These calculated values have been blurred a little, so none is exact

crystal, case, functional, remark, result
β-Ga2O3, vacant gallium site beside a beryllium atom occupying a gallium site, approximate HSE06, Be_Ga–v_Ga(-4) may not be converged; Be_Ga–v_Ga can rearrange into a lower defect; v_Ga can rearrange into a lower defect, complex binding energy with E_F at the conduction band's bottom -0.67 eV
zinc-blende GaAs, nearest-neighbour pair of a vacant As site and a single Se atom replacing As, approximate HSE06, the host may rearrange around Se_As–v_As(0); Se_As–v_As can rearrange into a lower defect; v_As can rearrange into a lower defect, binding energy with pair and constituents neutral 1.18 eV